Surrogate-model predictions (not simulated directly).

triclinic LuWO4Br [P-1], (001) facet
functional: ML-DFT-r2SCAN
ionization energy: 7.9 eV

VNi3 on a β-Ga2O3(-201) substrate
functional: ML-r²SCAN with HSE06 band edges
remark: this method failed a lab check
electron barrier: 0.0 eV

La2O3-B2O3-Al2O3-CaO glass (28 mol% B2O3, 13.1 mol% CaO and 8.4 mol% Al2O3, balance La2O3)
functional: ML-r²SCAN+rVV10
remark: a learned potential made the glass
density: 5.1 g/cm³

orthorhombic GeSeS [Cmmm], antimony on the germanium site
functional: ML-DD-RSH-CAM
remark: further charges may be stable
transition level above valence band (0/-1): 1.8 eV

crystalline Ti3ZrN4 on HfSiO4, interfacial oxygen 7 nm⁻²
functional: ML-DFT-r2SCAN
remark: a learned potential made the glass; this method failed a lab check
effective work function: 5.4 eV

Ga0.5In0.5As–Cd0.5Zn0.5Se heterointerface, (110) orientation, at the in-plane lattice constant of GaAs
functional: ML-HSE06 with spin–orbit coupling
remark: this method failed a lab check
hole barrier from the first layer into the second: 0.9 eV

trigonal Cs2Pb2Si2O7 [P-3m1], neutral oxygen monovacancy, μ_O at the O-rich limit
functional: ML-DFT-r2SCAN
defect formation energy: 5.1 eV

PdSnS3 [C2/m], N on S's site
functional: ML-r²SCAN+rVV10 with HSE06 band edges
remark: further charges may be stable
transition level above valence band (0/-1): 1.1 eV

rhombohedral LiAl4O5(OH)3 [R3m], aluminum monovacancy
functional: ML-r²SCAN with HSE06 band edges
remark: further charges may be stable
transition level above valence band (0/-1): 1.7 eV

tetragonal AgCuCdSiS4 [I-4]
functional: ML-DFT-HSE06
electronic permittivity: 5.7

triclinic BaFeBP2O9 [P-1], (103) facet, from the bulk band edges
functional: ML-DFT-HSE06
ionization energy: 8.7 eV

hexagonal Hf30Hg4Te33Se3 [P-6c2]
functional: ML-r²SCAN+D4
bulk modulus: 61 GPa